We used a machine-learned model to estimate what the named method would give for every value below; these are not calculations or measurements. Some random noise has been added.

According to ML-estimated r2SCAN, the segregation energy for zinc substituting for Si placed at the vanadium digermanide-on-SiGe (001) interface (remark: an idealized interface) equals about -0.9 eV.
Applied to an overlayer of gallium (010) on Sr-ended SrVO3 (001) (cubic perovskite structure) with boron at a coverage of 1/2 ML at the buried interface (remark: not checked against measurements), ML-estimated r2SCAN gives the relaxed work of separation (cost per unit area of detaching the film, with the impurity on the more favourable face) as 1.26 J/m2.
ML-estimated HSE06 predicts the binding energy (positive if they attract) (between neutral defects) for the v_Hf–Fe_Si pair in hafnon (hafnium orthosilicate) to be about 2.8 eV.
The overall cluster binding energy (all species neutral, positive when more stable than the fully separated parts) that ML-estimated HSE06 assigns to a vacancy decorated with one Al and three As on adjacent substitutional sites in diamond-cubic Ge is 5.0 eV.
For an interface between a-SiO2 and silicon (001) containing sulfur on the Si sublattice (remark: an idealized interface; a learned potential made the glass), the ML-estimated r2SCAN dopant segregation energy (best interface site relative to the semiconductor interior, negative if the interface is preferred) is -1.0 eV.
Based on ML-estimated r2SCAN, the segregation energy per dopant atom for the sulfur interstitial at the boundary between germanium (111) and a film of platinum digermanide (CaCl2 type) (remark: an idealized interface) is estimated at -1.8 eV.
The value we adopt for the ML-estimated r2SCAN+rVV10 relaxed adhesion energy (work per area to split the interface, minimized over which surface keeps the impurity) of the copper (111)/nickel germanide (011) (MnP structure) boundary decorated with 0.45 ML of oxygen (remark: this method has passed no lab check, and failed one on pairs that react) is about 2.07 J/m2.
The ML-estimated HSE06 prediction for the binding energy (positive if they attract) (between neutral defects) of the Bi-As pair (Bi_O–As_O) in rutile GeO2 (P42/mnm) is 0.9 eV.
At the ML-estimated HSE06 level, the complex binding energy (energy released on pairing) for neutral pair from neutral constituents for a nearest-neighbor Pt_Ti–Li_Ti pair in rutile titania (P4_2/mnm, No. 136) is 0.49 eV.
In the case of the (As_Sn–S_O) defect complex in cassiterite (stannic oxide), the complex binding energy for neutral pair from neutral constituents (> 0 is attractive) from ML-estimated HSE06 is about 0.41 eV.
